- Au5MoP16Pt9 (Cm): ML-DFT (r2SCAN) compression modulus 156 GPa
- amorphous SiO2/HfO2 with an oxide layer of 75% Ge and 25% Pb: ML-DFT (r2SCAN) (remark: a learned potential made the glass; this method failed a lab check; the HfO2 is largely crystalline) ΔVth -0.412 V
- P63/mmc K3P(10-10) on P-421m BaTe3(101), fit 2: ML-r²SCAN+rVV10 with HSE06 band edges VBO (K3P relative to BaTe3) 0.68 eV
- silver titanate (C2/c): ML-hybrid DFT (HSE06) low-frequency dielectric constant 15.4